Machine-learning estimates, not calculations

formula	symmetry	case	method	remark	result
diamond cubic Si	-	complex of a Cu_Si substitution and a Cu atom at an interstitial site	estimated HSE06	shallow levels aren't counted	transition level for 0/-1 relative to the VBM 0.71 eV
monoclinic HfO2	-	Nb_Hf-Ti_Hf complex	ML-predicted HSE06	shallow levels aren't counted	+1/0 thermodynamic level below the CBM 2.21 eV
Sc2O3	-	S_int in the +2 charge state, bixbyite	ML-predicted r2SCAN	-	kinetic barrier to long-range diffusion 1.57 eV
zinc-blende GaP	-	empty Ga lattice site directly beside Lu on the Ga sublattice	ML-estimated HSE06	-	pair binding energy (Lu_Ga(0) + v_Ga(-1) → Lu_Ga–v_Ga(-1)) 0.45 eV
zinc-blende GaAs	F4̄3m, #216	vanadium interstitial complexed with substitutional W on the Ga site	estimated HSE06	-	complex binding energy (energy cost of separating the pair) for EF at the VBM -0.87 eV
wurtzite AlN	-	Mn occupying one Al site immediately neighbouring Si at a site normally held by N	ML-HSE06	-	binding energy with pair and constituents neutral 1.73 eV
monoclinic ZrO2	P21/c	nearest-neighbour configuration of Nb at a site normally held by Zr and Na at a site normally held by Zr	surrogate HSE06	shallow levels aren't counted	transition level above valence band (0/-2) 1.42 eV
Ge	Fd-3m	Ge-site Nb with an adjacent Ge vacancy in charge state -1, diamond-cubic	surrogate r2SCAN	-	diffusion barrier 1.72 eV
α-quartz GeO2	P3121	1NN complex of one P atom in place of a host Ge atom with one Co atom in an interstitial position	ML-predicted HSE06	shallow levels aren't counted	+2/0 charge-state transition energy above the VBM 3.94 eV
C	Fd-3m	one Mg atom in place of a host C atom as a nearest neighbour of Cr on the C sublattice	ML-predicted HSE06	-	binding energy (attraction positive) for Cr_C(+1) + Mg_C(+1) → Cr_C–Mg_C(+2) 4.56 eV
HfSiO4	I41/amd	substitutional Nb on the Si site and the La_Hf substitutional defect side by side	estimated HSE06	shallow levels aren't counted	transition level above valence band (0/-1) 4.89 eV
fluorite CaF2	-	In substituting for Ca paired with Y in place of one Ca atom	ML-estimated HSE06	shallow levels aren't counted	0/-2 level, VBM-referenced 9.14 eV